ML-DFT-r2SCAN gives Ge6VTe2 (space group P-62m) a predicted band gap of 0.00 eV.
ML-r²SCAN+rVV10 predicts that Na2Sn2Se3 (space group I213) has a predicted band gap of 1.01 eV.
ML-DFT-r2SCAN gives Cu2SiS3 (space group C2) a predicted band gap of 1.42 eV.
ML-DFT-r2SCAN predicts that NiSiPO5 (space group Cc) has a predicted band gap of 1.63 eV.